Estimates, from a fitted model

ML-estimated band gap [electron volts]:
Lu<sub>2</sub>Zn<sub>2</sub>S<sub>2</sub>O<sub>3</sub>, 3.53
Mg2Ge0.3Si0.7, 0.75
MnSi<sub>2</sub> (#64), 0.70
BaAlAuO<sub>3</sub>F<sub>2</sub> (#174), 2.67
La<sub>3</sub>Zr<sub>2</sub>H<sub>3</sub>S<sub>7</sub>, 1.94
BaTaN<sub>0.95</sub>B<sub>0.05</sub>O<sub>2</sub>, 1.90
Nd<sub>2</sub>CoGaO<sub>6</sub>, 2.09
GeF3, 5.65
Ge<sub>2.23</sub>Si<sub>0.77</sub>Bi<sub>3</sub>O<sub>10.5</sub>, 3.83
Cu<sub>3</sub>TaO<sub>3.07</sub>Te<sub>0.93</sub>, 1.80
AlAgGeSe<sub>4</sub>, 2.22
YTlZnP<sub>6</sub>Se<sub>18</sub>, 1.86
PrSbCd2O6, 3.07
VAg<sub>2</sub>P<sub>0.05</sub>I<sub>2.95</sub>O<sub>11</sub>, 2.39
RbSbPdS<sub>4</sub>, 1.55
YbZn0.8Mg1.2Bi2, 0.10